formula	symmetry	system	method	result
MgNb2O4	P-3m1	-	ML-r2SCAN	r2SCAN band gap without spin-orbit coupling 1.06 eV
La3NiSn2Ge4Ir2Rh3	Cmm2	-	ML-r2SCAN	C12 91 GPa
CS2	Pa-3	-	ML-r2SCAN+SOC	spin splitting ΔEVB 0.00 meV
Lu6CuSn2Ge3B2	Pmm2	neutral B monovacancy (V_B), B-rich	ML-r2SCAN	formation energy before relaxation 1.46 eV
SnMnNp2S5	Pnma	-	ML-r2SCAN	magnetization 0.014 T
Ni4Cu	Fmmm	-	ML-r2SCAN	volumetric mass density 9.3 g cm⁻³
La3SnTe2	C2/c	-	ML-r2SCAN+rVV10	minimum unscreened plasma energy over polarizations 3.10 eV
Ca7YPd8	Pm-3m	-	ML-r2SCAN	avg. Im ε_inter for λ from 800 to 2500 nm 37.5
Zn3Ti2Te7	Cmc21	-	ML-r2SCAN	C13 22 GPa
Li3Ca2MgP3	Cmc21	at 300 kelvin	ML-r2SCAN+rVV10	median vg (heat carriers) 3.83 km s⁻¹
Rb2MoO2S2	P21/c	-	ML-r2SCAN+rVV10	predicted ∂Eg/∂(ln V) 1.13 eV
K2SiTeO6	R3	-	ML-r2SCAN+rVV10 shifted to the HSE06 gap	lowest photon energy with direct absorption coefficient α_dir ≥ 1 μm⁻¹ 5.49 eV